Machine-learning estimates, not calculations

ML-r2SCAN+rVV10 gives AlGaN$_{2}$ (100) [Pmc2$_{1}$] [wurtzite (11-20)] covered by Ta$_{4}$AlC$_{3}$ (0001) [P6$_{3}$/mmc] (remark: this method failed a lab check: work of separation) an interface separation energy of 3 J m⁻².

ML-r2SCAN+rVV10 gives P63/mmc PtSb(10-10) on P63/mmc Tl(0001) an interface separation energy of 1.04 J m⁻².

ML-r2SCAN+rVV10 gives the Ni (111)–TiC (001) (rock salt type) interface (remark: this method has passed no lab check, and failed one on pairs that react) a work of interfacial separation per unit area of 3.42 J m⁻².

ML-r2SCAN+rVV10 predicts that Pm-3m BaNbO3(100) on Pm-3m HfRu(110) has an interface separation energy of 2.28 J m⁻².